Estimates, from a fitted model

Columns: ML-estimated effective electron mass [m₀]; ML-estimated formation enthalpy [eV/atom]; ML-estimated band gap energy [electron volts]; ML-estimated total thermal conductivity [W m⁻¹ K⁻¹]; ML-estimated fusion temperature [K]
YSeCl (P63mc) | 0.79 -2.3 3.11 3.4 1498
Cs2Cd3I8 | 0.39 -1.0 3.29 0.33 674
RbGdS2O6 | 13 -2.3 5.38 1.7 1085
Pb0.92Sn0.08I2 | 0.35 -0.58 2.34 0.51 663
Ta3I8 | 2.2 -0.53 0.55 1.1 954
Se3Cl7 | 1.8 -0.36 2.81 1.0 326
Na4CaN2 | 0.25 -0.22 1.44 3.6 985
Mg2EuAs2 | 0.46 -1.1 1.17 4.7 1737
InAlZnTe4 | 0.28 -0.54 1.82 1.9 1175
Ga5AgO8 | 0.30 -2.0 3.62 5.6 1707
dimagnesium carbide | 0.30 -0.06 1.62 20 1838
LaSeBr | 1.2 -2.3 2.88 1.0 1474
CoSb2.99Te0.01 | 0.52 -0.17 0.26 9 1122
SbTeBr | 0.27 -0.33 1.35 1.0 675
Ag3PdCl5 | 2.7 -0.66 1.87 0.51 681
Pb0.45Sn0.55Se | 0.076 -0.46 0.22 0.9 1160